| formula | space group | theory | remark | result |
|---|---|---|---|---|
| La2TiCo | Cmcm, orthorhombic | ML-r2SCAN+rVV10 | - | wavelength of the dip in reflectivity 514 nm |
| CuSr6La2V3O16 | C2/m, monoclinic | ML-r2SCAN+U | - | volume 14 Å³ per atom |
| amorphous aluminum germanium zirconium oxide (Al0.35Ge0.34Zr0.31O1.825) | - | ML-r2SCAN+rVV10 | a learned potential made the glass | average cation coordination number 5.1 |
| K2Ag2ThS4 | C2/m, monoclinic | ML-r2SCAN shifted to the HSE06 gap | - | optical birefringence (λ → ∞) 0.13 |
| CsKCa2Sb2 | P4mm, tetragonal | ML-r2SCAN+rVV10 shifted to the HSE06 gap | - | direct absorption onset at α = 10 μm⁻¹ 2.7 eV |
| Cs4Al6SiS13 | I-4c2, tetragonal | ML-r²SCAN | - | volume 28 Å³ per atom |
| ilmenite KSbO3 | - | ML-r²SCAN | - | mean phonon frequency 347 cm⁻¹ |
| CaLaGe4 | P6_3/m, hexagonal | ML-r2SCAN+rVV10 | - | bulk modulus B 57 GPa |
| ScCo2Ga | Cmcm | ML-r²SCAN | - | R at λ = 450 nm 52 % |
| NdCuAu2 | P4/nmm, tetragonal | ML-r²SCAN | - | shear-wave speed cs 1.4 km s⁻¹ |
| NaSmDy3Cr5S14 | C2/m, monoclinic | ML-r²SCAN | - | elastic tensor component C66 42 GPa |
| FeCo3P2 | Cmm2 | ML-GGA-PBEsol | - | E-modulus 281 GPa |
| Mg3Mn9Al2B6Sb4 | P6_3/mmc, hexagonal | ML-r2SCAN+rVV10 | - | cohesive energy 4.2 eV/atom |
| Rb2PtF6 | Fm-3m | ML-r2SCAN shifted to the HSE06 gap | - | zero-frequency electronic refractive index 1.53 |
| K2Bi4O7 | P-1, triclinic | ML-DD-r2SCANH with spin-orbit coupling | - | offset of the lowest direct gap above the band gap computed with DD-r²SCANH 0.06 eV |
| TiPd2Au2 | C2/m, monoclinic | ML-r²SCAN | - | universal elastic anisotropy (AU) 1.0 |
| Ti4Co3Al | R-3m, rhombohedral | ML-r²SCAN | - | energy advantage of parallel spin alignment over the best alternative arrangement 19 meV per magnetic atom |
| AgMnO4 | I41/a | ML-r²SCAN | - | cv at 298 K 0.51 kJ/(kg K) |
| Sc4RhIn3 | I4/mmm, tetragonal | ML-r²SCAN | - | shear-wave speed cs 2.3 km s⁻¹ |
| Ca3SiS2F6 | C2, monoclinic | ML-r2SCAN+U and HSE06 | - | largest squared electromechanical coupling factor for thickness-shear vibration 10 % |
| Mg6Ta3Ga4Si3N17 | I-42m, tetragonal | ML-r²SCAN | - | conduction-band effective mass parallel to the ab plane 0.5 mₑ |
| SnRh4ZnCu2 | P4/mmm, tetragonal | ML-r²SCAN | - | interband contribution to ε2 at 3 eV 12 |
| LaV3O8 | P6_3mc, hexagonal | ML-r²SCAN | - | E-modulus 108 GPa |
| Pd3Ni4Sb | I-4, tetragonal | ML-r²SCAN | - | minimum plasma frequency 3.2 eV |